# Estimates from a network trained on simulations for materials that may not exist (not calculations)

According to ML-r²SCAN with HSE06 band edges, the point defect v_C in Al4SiC4 (space group No. 59) (optimal growth conditions for forming the defect) (remark: further charges may be stable) has an E_form (E_F at midgap) of 1.31 eV.

At the ML-r²SCAN with HSE06 band edges level, Ce on Ca's site in CaGeN2 (space group R-3m) (in the growth that favours it most) (remark: further charges may be stable) shows an E_form (E_F at midgap) of 0.61 eV.

According to ML-r²SCAN+rVV10 with HSE06 band edges, the point defect Sn_Ga in SnGaAgTe4 (space group No. 82) (optimal growth conditions for forming the defect) (remark: further charges may be stable) has an E_form (E_F at midgap) of 0.49 eV.

According to ML-r²SCAN with HSE06 band edges, the point defect Si_Ga in Ga2CuPSe2 (space group No. 7) (optimal growth conditions for forming the defect) (remark: further charges may be stable) has an E_form (E_F at midgap) of 0.71 eV.

According to ML-r²SCAN with HSE06 band edges, the point defect O_i in TaRhCa4O8 (space group No. 65) (optimal growth conditions for forming the defect) (remark: further charges may be stable) has an E_form (E_F at midgap) of 0.75 eV.

At the ML-r²SCAN with HSE06 band edges level, As vacancy in InGaAs2 (space group I-42d) (in the growth that favours it most) (remark: further charges may be stable) shows an E_form (E_F at midgap) of 1.95 eV.

At the ML-r²SCAN+rVV10 with HSE06 band edges level, Cu on Mg's site in MgHg2ZnTe4 (space group I-42m) (in the growth that favours it most) (remark: further charges may be stable) shows an E_form (E_F at midgap) of 0.23 eV.

At the ML model of the study of a defect (r²SCAN, against HSE06's band edges, with one trapped carrier's self-interaction removed) level, I on O's site in Zn2TiO4 (space group Imma) (remark: further charges may be stable) shows a ΔE_f of the defect at midgap under optimal growth conditions for its formation of 1.45 eV.

At the ML-r²SCAN with HSE06 band edges level, Tm on K's site in K2TiO3 (space group Cmcm) (in the growth that favours it most) (remark: further charges may be stable) shows an E_form (E_F at midgap) of -1.33 eV.

At the ML-r²SCAN+rVV10 with HSE06 band edges level, the point defect Br_Se in Zn2TeSe (space group No. 115) (optimal growth conditions for forming the defect) (remark: further charges may be stable) shows an E_form (E_F at midgap) of 0.38 eV.

According to ML-r²SCAN with HSE06 band edges, the point defect H_i in BiYO3 (space group No. 161) (optimal growth conditions for forming the defect) (remark: further charges may be stable) has an E_form (E_F at midgap) of 0.70 eV.

At the ML-r²SCAN with HSE06 band edges level, interstitial S in SrCa3Sc8S16 (space group C2) (in the growth that favours it most) (remark: further charges may be stable) shows an E_form (E_F at midgap) of 1.00 eV.